Estimated by a model fitted to DFT

[surrogate r2SCAN+rVV10] rhombohedral Sb(0001) grown on cubic Cs(111): work of separation = 0.55 J/m²
[surrogate r2SCAN+rVV10] rhombohedral HgIn(01-12) grown on cubic Li(100): work of separation = 1.66 J/m²
[surrogate r2SCAN+rVV10] cubic VN(100) grown on cubic Au(111): work of separation = 1.31 J/m²
[surrogate r2SCAN+rVV10] hexagonal NiSb(0001) grown on orthorhombic BaZnOS(110) (remark: this method failed a lab check: work of separation): work of separation = 1.73 J/m²
[surrogate r2SCAN+rVV10] Ga(010) deposited on Mn5Si3-structured Ti₅Si₃(10−10) (remark: this method has passed no lab check, and failed one on pairs that react): work of separation = 2.53 J/m²
[surrogate r2SCAN+rVV10] Fm-3m Al(110) on P63/mmc Os(10-10): work of separation = 4.08 J/m²
[surrogate r2SCAN+rVV10] tetragonal BiOBr(001) grown on tetragonal Si₃Ge(110) [diamond structure (100)]: work of separation = 0.32 J/m²
[surrogate r2SCAN+rVV10] cubic HoMg(110) grown on orthorhombic PtSi(101): work of separation = 3.36 J/m²
[surrogate r2SCAN+rVV10] P6/mmm BaAg5(0001) on P-3m1 MgBe2N2(0001) (remark: this method failed a lab check: work of separation): work of separation = 0.93 J/m²
[surrogate r2SCAN+rVV10] cubic HfRu(100) grown on orthorhombic Mg₂PN₃(100) (remark: this method failed a lab check: work of separation): work of separation = 2.3 J/m²
[surrogate r2SCAN+rVV10] hexagonal MgTe(10-10) grown on TiO₂(110) (P4₂/mnm): work of separation = 0.59 J/m²
[surrogate r2SCAN+rVV10] orthorhombic TcP₃(100) grown on orthorhombic SrCaGe(100): work of separation = 1.32 J/m²
[surrogate r2SCAN+rVV10] cubic LuIr₂(100) grown on cubic Li(100): work of separation = 2.79 J/m²
[surrogate r2SCAN+rVV10] rhombohedral LaCuO₃(01-12) grown on tetragonal ZrSiSe(001): work of separation = 0.58 J/m²
[surrogate r2SCAN+rVV10] tetragonal FeNi(001) grown on TiSi₂(111) (Fddd): work of separation = 3.29 J/m²
[surrogate r2SCAN+rVV10] hexagonal BaAgP(0001) grown on cubic Mg₂Si(111): work of separation = 0.84 J/m²
[surrogate r2SCAN+rVV10] hexagonal Tm(0001) grown on hexagonal Ta₄AlC₃(0001): work of separation = 3.55 J/m²
[surrogate r2SCAN+rVV10] CuPd(110) on WSi2(001) (molybdenum disilicide structure) (remark: this method has passed no lab check, and failed one on pairs that react): work of separation = 4.02 J/m²
[surrogate r2SCAN+rVV10] cubic MgAu(110) grown on hexagonal CdBr₂(0001) (remark: this method failed a lab check: work of separation): work of separation = 0.32 J/m²
[surrogate r2SCAN+rVV10] trigonal Sb₂Te(0001) grown on cubic Cr(110): work of separation = 1.92 J/m²
[surrogate r2SCAN+rVV10] cubic TaN(100) grown on cubic Cr₃Si(110): work of separation = 4.37 J/m²
[surrogate r2SCAN+rVV10] hexagonal Ti(0001) grown on orthorhombic GeAsSe(001) (remark: this method failed a lab check: work of separation): work of separation = 2.47 J/m²
[surrogate r2SCAN+rVV10] cubic Au(110) grown on orthorhombic Cu₃Sn(100): work of separation = 2.38 J/m²
[surrogate r2SCAN+rVV10] cubic Mo₃Ge(100) grown on cubic K₃OI(100) (remark: this method failed a lab check: work of separation): work of separation = 1.59 J/m²
[surrogate r2SCAN+rVV10] P-1 HfZrO4(001) [baddeleyite (001)] on Cmcm CsCuO(100): work of separation = 1.15 J/m²
[surrogate r2SCAN+rVV10] I4/mmm TiGa3(001) on Pm-3m Ti3AlN(100): work of separation = 2.86 J/m²
[surrogate r2SCAN+rVV10] tetragonal ZrH₂(112) grown on cubic PbTiO₃(110) (remark: this method failed a lab check: work of separation): work of separation = 2.36 J/m²
[surrogate r2SCAN+rVV10] Pm-3m ScAl3(111) on Pm-3m BaNbO3(100): work of separation = 1.77 J/m²
[surrogate r2SCAN+rVV10] cubic YAg(110) grown on monoclinic HfSe₃(10-1) (remark: this method failed a lab check: work of separation): work of separation = 2.78 J/m²
[surrogate r2SCAN+rVV10] monoclinic BaO₂H₂(001) grown on InSe(0001) (P6₃/mmc): work of separation = 0.32 J/m²
[surrogate r2SCAN+rVV10] rhombohedral Bi(0001) grown on orthorhombic HfGe₂(010): work of separation = 0.96 J/m²
[surrogate r2SCAN+rVV10] tetragonal In(110) grown on tetragonal ZnF₂(101) (remark: this method failed a lab check: work of separation): work of separation = 0.49 J/m²